Surrogate-model predictions

formula; symmetry; case; functional; γ_surf [J/m^2]
V6FeSi (321) surface; F4_132, No. 210; -; ML-DFT-r2SCAN; 2.8
TaN (tantalum mononitride); Pm-3m, No. 221; (100) surface; ML-DFT-r2SCAN; 1.3